Machine-learning estimates for real and hypothetical materials.

We ran ML-r2SCAN on MnZrGe<sub>2</sub> (space group P4/mmm, #123) and found that its formation energy with spin-orbit coupling is -0.44 eV/atom.
When a V<sub>Sb</sub> (q = 0) center in Sb<sub>5</sub>LaGa<sub>6</sub> (space group Immm, #71) (Sb-rich conditions) is calculated with ML-r2SCAN, the unrelaxed formation energy is 1.68 eV.
When Ca<sub>2</sub>CsNaBr<sub>6</sub> (space group R3, #146) is calculated with ML-r²SCAN+rVV10, the electron mass (in the ab plane) is 0.38 m_e.
We ran ML-r²SCAN+rVV10 on 4H SiC(11-20) on P31c Si3N4(10-10) and found that its interface dipole is 0.13 eV.